Surrogate-model predictions

## Mg$_{2}$Sn(110)/TlBiTe$_{2}$(10$\bar{1}$4)
ML-r2SCAN+rVV10 results
work of separation: 0.92 J/m²

## Fm-3m Pd(111) on P63/mmc ZrNi3(0001)
ML-r2SCAN+rVV10 results
work of separation: 4.66 J/m²

## Nb(110) on RuO2(101) (rutile structure)
ML-r2SCAN+rVV10 results
remark: this method has passed no lab check, and failed one on pairs that react
work of separation: 4.75 J/m²

## NbRh$_{3}$(100)/SnF$_{3}$(100)
ML-r2SCAN+rVV10 results
remark: this method failed a lab check: work of separation
work of separation: 1.29 J/m²

## LaZn$_{5}$(0001)/AlF$_{3}$(0001)
ML-r2SCAN+rVV10 results
remark: this method failed a lab check: work of separation
work of separation: 0.92 J/m²

## Cu$_{6}$Sn$_{5}$(001)/CaHCl(001)
ML-r2SCAN+rVV10 results
remark: this method failed a lab check: work of separation
work of separation: 0.27 J/m²

## rhombohedral MoS$_{2}$(0001)/SiO$_{2}$(101) (P4$_{1}$2$_{1}$2)
ML-r2SCAN+rVV10 results
work of separation: 0.65 J/m²

## Bi(01$\bar{1}$2)/BaSiF$_{6}$(11$\bar{2}$0)
ML-r2SCAN+rVV10 results
remark: this method failed a lab check: work of separation
work of separation: 0.21 J/m²

## HfN(100)/ErMg(111)
ML-r2SCAN+rVV10 results
work of separation: 2.12 J/m²

## rhombohedral GeTe(11$\bar{2}$0)/Cu$_{2}$CdSiTe$_{4}$(110)
ML-r2SCAN+rVV10 results
work of separation: 0.65 J/m²

## Ti$_{2}$O(01$\bar{1}$1)/Ba$_{3}$As$_{2}$O$_{8}$(0001)
ML-r2SCAN+rVV10 results
remark: this method failed a lab check: work of separation
work of separation: 0.65 J/m²

## Ta(110) on TiSi-ended Ti5Si3(0001) (Mn5Si3 structure)
ML-r2SCAN+rVV10 results
remark: this method has passed no lab check, and failed one on pairs that react
work of separation: 4.24 J/m²

## Fm-3m Ag(110) on I4mm BaSrTi2O6(100) [perovskite (110)]
ML-r2SCAN+rVV10 results
remark: this method failed a lab check: work of separation
work of separation: 0.91 J/m²

## Ti$_{2}$AlN(0001)/Rb$_{2}$S(110)
ML-r2SCAN+rVV10 results
remark: this method failed a lab check: work of separation
work of separation: 1.14 J/m²

## ErSb(100)/HfTe$_{3}$(001)
ML-r2SCAN+rVV10 results
work of separation: 0.53 J/m²

## R-3m SrUO4(01-12) on I4/mmm Bi2O2Te(101)
ML-r2SCAN+rVV10 results
work of separation: 0.63 J/m²

## interface between AgMg(110) and orthorhombic perovskite-type CaSnO$_{3}$(001)
ML-r2SCAN+rVV10 results
remark: this method failed a lab check: a work of adhesion's change between two substrates
work of separation: 1.8 J/m²

## Fm-3m Yb(111) on Pm-3m VTc(111)
ML-r2SCAN+rVV10 results
work of separation: 2.84 J/m²

## Ti$_{3}$B$_{4}$(001)/TaC(100)
ML-r2SCAN+rVV10 results
work of separation: 4.85 J/m²

## P213 OsSi(110) on Pm-3m SrTiO3(110)
ML-r2SCAN+rVV10 results
work of separation: 1.72 J/m²

## TiGa$_{3}$(001)/Ti$_{3}$O(0001)
ML-r2SCAN+rVV10 results
work of separation: 4.1 J/m²

## Y$_{3}$TaO$_{7}$(010)/CaWO$_{4}$(001)
ML-r2SCAN+rVV10 results
work of separation: 1.46 J/m²

## Rh$_{2}$O$_{3}$(001)/Gd$_{2}$Ti$_{2}$O$_{7}$(110)
ML-r2SCAN+rVV10 results
work of separation: 1.51 J/m²

## Y$_{2}$C$_{3}$(110)/ZnSe(110)
ML-r2SCAN+rVV10 results
remark: this method failed a lab check: work of separation
work of separation: 1.67 J/m²